crystalline Os₃Ru gate electrode on a-ZrO₂, with 2 O/nm² at the interface
functional: ML-r²SCAN
remark: a learned potential made the glass; this method failed a lab check
Φm,eff: 4.78 eV

full-Heusler TiRu₂Ge, Ge–Ti antisite pair, charge: 0
functional: ML-r²SCAN
energy required to interchange two atoms on nearby lattice sites: 1.62 eV

PtIrO4 (P2/m), (10-1) surface
functional: ML-r²SCAN
E_ads of CO (r2SCAN): -1.84 eV

BiYLa₆O₁₂ (No. 148)
functional: ML-r²SCAN
electronic dielectric permittivity εel (r2SCAN meta-GGA): 4.27

a-B₀.₆In₀.₄O₁.₅ gate dielectric on 4H-SiC
functional: ML-r2SCAN with hybrid band edges
remark: a learned potential made the glass; this method failed a lab check
electron barrier from 4H-SiC into B₀.₆In₀.₄O₁.₅: -0.55 eV

Cr₂TiVC₃N (No. 11)
functional: ML-r²SCAN
estimated energy band gap: 0.00 eV

ScAl7N8 (Cm), (001) surface
functional: an ML model of the study of adsorption in HSE06 (starting from r2SCAN's structures)
E_ads of OH (HSE06): -0.05 eV

BaBi2F8 (R-3m)
functional: ML-HSE06
estimated energy band gap: 6.01 eV